Machine-learning estimates, not calculations

{"compound": "zinc-blende GaAs", "system": "Sc_Ga-V_As complex", "method": "surrogate HSE06", "binding energy (positive if they attract) (Fermi level at the valence band's top) [eV]": 0.37}